A fitted model's guesses (not first-principles results):

La2BeZn3FeGe3 (space group P1, triclinic) / ML-DFT (r2SCAN) / S-wave velocity VS: 2.8 km/s
SrZr3SbIrO11 (space group Fmm2, orthorhombic) / ML-DFT (r2SCAN) / S-wave velocity VS: 3.4 km/s